These calculated values have been blurred a little, so none is exact.

The approximate HSE06 with spin–orbit coupling result for the segregation energy from the bulk of substitutional Se on Si site 2 (1 Ge and 3 Si neighbors) in layer 5 of the a-Ti0.50(Si,Ge)0.50/Si0.5Ge0.5 interface (sample 13) is about -0.72 eV.
Estimated transition level below conduction band (+1/0) for a missing O atom (VO) in ferroelectric orthorhombic HfO2 (approximate HSE06 hybrid DFT): about 2.00 eV.
For migration of the Ge interstitial in θ-Al2O3 (charge state +4) (remark: In r2SCAN a form with the displaced host atom further from the guest, or the host further rearranged, lies up to 0.2 eV below the lowest compact form), we find the approximate r2SCAN meta-GGA upper bound on the migration barrier (in all three dimensions) to be 2.75 eV.
The binding energy (positive if they attract) (Fermi level at mid-gap) obtained with approximate HSE06 hybrid DFT for interstitial F next to interstitial O in 4H-SiC (P63mc) is about 1.3 eV.
Evaluating the unrelaxed work of separation for Sc3Mo on amorphous SiO2 (remark: a learned potential made the glass) with approximate r2SCAN meta-GGA gives about 3.08 J/m².
Property: binding energy (positive if they attract) (La_Zr(0) + Y_Zr(0) → La_Zr–Y_Zr(0)); system: the complex formed by substitutional La on the Zr site and substitutional Y on the Zr site (LaZr–YZr) in HfZrO4 (Pc, monoclinic, an ordered alloy); approximate PBE0 value: 0.68 eV.
Note on GeSe monolayer on a VS2 electrode: unrelaxed work of separation with approximate r2SCAN+rVV10 is about 0.05 J/m².
The approximate r2SCAN+rVV10 work of separation for the WC-terminated W2C (110)/Cu (001) interface is 3.11 J/m².
Based on approximate r2SCAN meta-GGA, the migration barrier (along [1 0 1]) for migration of the Sb interstitial in monoclinic ZrO2 (charge state +5) (remark: r2SCAN's barrier changed by -0.31 eV from the smaller supercell to the larger, so it may not be converged in the cell's size) is estimated at about 2.9 eV.
In the case of the complex formed by substitutional Mg on the Ga site and substitutional Mg on the Ga site (MgGa–MgGa) in GaAs, the lowest energy found relative to the nearest pair (charge -2, 5.67 Å apart) from approximate r2SCAN meta-GGA is 0.08 eV.
Entry for a vacancy of Sn next to interstitial H in rutile SnO2 (P42/mnm) (remark: the host may rearrange around v_Sn–H_i(0); v_Sn–H_i can rearrange into a lower defect): approximate r2SCAN meta-GGA metastable transition level above valence band (0/-1) = 0.54 eV.
For a system consisting of migration of the Nb_{Ta}–v_{Ta} pair in bcc Ta, the approximate r2SCAN meta-GGA activation energy of diffusion is about 3.9 eV.
In the case of migration of the Ta interstitial in rutile SnO2 (charge state +3) (remark: At the lowest form or the saddle a carrier is only weakly bound, and spreads over much of the supercell), the upper bound on the migration barrier (in all three dimensions) from approximate r2SCAN meta-GGA is about 2.26 eV.
The short answer is that the approximate r2SCAN meta-GGA lowest energy found relative to the nearest pair (charge -1, 4.52 Å apart) for the complex formed by a substitutional Al dopant and a substitutional Ge dopant (AlSi–GeSi) in Si is 0.06 eV.
The approximate r2SCAN+rVV10 with HSE06 band edges functional places the electron barrier for P63/mmc Zr2InN(0001) on Cm AlGa3N4(010) [wurtzite (11-20)] (remark: this method failed a lab check: a barrier's change between two metals on one substrate) at about 0.70 eV.
What does approximate r2SCAN+rVV10 with HSE06 band edges give for the electron barrier from the lower sheet into the upper of monolayer LaOBr stacked on monolayer BiI3? about 2.68 eV.
